Machine-learning estimates, not calculations

At the ML-r2SCAN+rVV10 level, InGaAs2 (100) [P-4m2] [zincblende (110)] on top of GaSb (100) [F-43m] shows an ideal work of separation of 1.06 J/m^2.